Calculated results with some random noise added

approximate HSE predicts that the (V_{O}–V_{Hf}) defect complex in monoclinic HfO2 (remark: v_Hf(-4) may not be converged) has a binding energy (positive if they attract) (v_Hf(-4) + v_O(+2) → v_Hf–v_O(-2)) of 4.14 eV.
approximate HSE gives the (Ga_{Ge}–Bi_{Ge}) defect complex in diamond-cubic Ge a binding energy (positive if they attract) (between neutral defects) of 1.36 eV.
approximate HSE predicts that Cu on Ga's site next to Se on As's site in zinc-blende GaAs (F-43m) has a binding energy (positive if they attract) (Cu_Ga(-2) + Se_As(+1) → Cu_Ga–Se_As(-1)) of 0.86 eV.
approximate HSE predicts that the (F_{i}–Y_{Ca}) defect complex in CaF2 (Fm-3m) has a binding energy (positive if they attract) (Y_Ca(+1) + F_i(-1) → Y_Ca–F_i(0)) of 0.34 eV.
approximate HSE predicts that the (V_{O}–Al_{Zr}) defect complex in baddeleyite (ZrO2) (remark: at or just beyond a band edge in HSE06) has a transition level above valence band (-1/-2) of 5.43 eV.
approximate HSE gives the (V_{C}–Al_{Si}) defect complex in zinc-blende SiC a binding energy (positive if they attract) (Al_Si(-1) + v_C(+1) → Al_Si–v_C(0)) of 1.27 eV.
approximate HSE gives the (Mg_{Al}–F_{O}) defect complex in α-Al2O3 (R-3c) a transition level below conduction band (0/-2) of -0.48 eV.
approximate HSE gives the (V_{C}–Si_{C}) defect complex in C (Fd-3m) a transition level above valence band (-1/-2) of 2.21 eV.
approximate r²SCAN predicts that Ge_{i} diffusion in zircon-type ZrSiO4 (q=+4) (remark: r2SCAN's barrier changed by +0.51 eV from the smaller supercell to the larger, so it may not be converged in the cell's size) has a migration barrier (along [0 0 1]) of 1.68 eV.
approximate HSE gives Pt_{i} diffusion in hexagonal La2O3 (q=+2) a migration barrier (within the (0 0 1) plane) of 2.67 eV.
approximate HSE predicts that Ga on Sn's site next to Nb on Sn's site in rutile SnO2 (P42/mnm) has a transition level above valence band (+1/0) of 0.46 eV.
approximate HSE predicts that P on Si's site next to interstitial O in alpha-quartz SiO2 (P3221) has a transition level above valence band (+1/0) of 2.29 eV.
approximate HSE gives C on N's site next to a vacancy of Al in wurtzite AlN (P63mc) (remark: C_N–v_Al(-4) may not be converged; C_N–v_Al can rearrange into a lower defect; v_Al can rearrange into a lower defect) a binding energy (positive if they attract) (C_N(-1) + v_Al(-3) → C_N–v_Al(-4)) of -2.05 eV.
approximate HSE gives the point defect W_{In} in c-In2O3 (remark: at or just beyond a band edge in HSE06) a transition level above valence band (+3/+2) of 2.54 eV.
approximate HSE predicts that the (H_{i}–O_{N}) defect complex in h-BN (P6_3/mmc) has a binding energy (positive if they attract) (O_N(+1) + H_i(-1) → O_N–H_i(0)) of 2.73 eV.
approximate r²SCAN predicts that K_{i} diffusion in zinc-blende CdTe (q=+1) has a migration barrier (in all three dimensions) of 0.92 eV.
approximate HSE gives C on Ga's site next to interstitial F in wurtzite GaN (P63mc) (remark: C_Ga–F_i can rearrange into a lower defect; F_i can rearrange into a lower defect) a binding energy (positive if they attract) (C_Ga(+1) + F_i(-1) → C_Ga–F_i(0)) of 1.37 eV.
approximate HSE predicts that the (V_{Zn}–Ga_{Zn}) defect complex in InGaZnO4 (P2/m) (an ordered alloy) (remark: the host may rearrange around Ga_Zn–v_Zn(+2); a lower state of Ga_Zn–v_Zn(+2) may be missing; the host may rearrange around v_Zn(+1); a lower state of v_Zn(+1) may be missing) has a binding energy (positive if they attract) (Ga_Zn(+1) + v_Zn(+1) → Ga_Zn–v_Zn(+2)) of -0.16 eV.
approximate HSE predicts that the (Si_{Zn}–Al_{Zn}) defect complex in wurtzite ZnO has a binding energy (positive if they attract) (between neutral defects) of -1.04 eV.
approximate HSE gives the (V_{Y}–Si_{Y}) defect complex in cubic Y2O3 (remark: Si_Y–v_Y(+2) can rearrange into a lower defect; the host may rearrange around Si_Y–v_Y(+2); a lower state of Si_Y–v_Y(+2) may be missing; the host may rearrange around v_Y(+2); a lower state of v_Y(+2) may be missing) a binding energy (positive if they attract) (Fermi level at the host's own trapped hole's level) of 0.31 eV.
approximate HSE gives the (W_{Hf}–N_{O}) defect complex in ordered Hf0.5Zr0.5O2 (Pc) (an ordered alloy) (remark: some electrons of N_O–W_Hf(-4) may be the host's own; some electrons of W_Hf(-3) may be the host's own; a level of N_O–W_Hf may be missing) a binding energy (positive if they attract) (N_O(-1) + W_Hf(-3) → N_O–W_Hf(-4)) of -0.35 eV.